Estimated by a model fitted to DFT

Compound  Method  Remark  W_sep [J/m^2]
RbAu (110)/SrIn2P2 (10-10) interface  surrogate r2SCAN+rVV10  -  0.51
ScGe (111)/NaI (100) interface  surrogate r2SCAN+rVV10  this method failed a lab check: work of separation  0.44